Compound	Functional	Remark	Result
interface between BaGe and AlGaN₂(0001)	ML-r2SCAN with HSE06 band edges	this method failed a lab check	hole barrier 3.49 eV
amorphous Si18In6Se76	ML-r2SCAN+rVV10	a learned potential made the glass	mean bond length 2.378 Å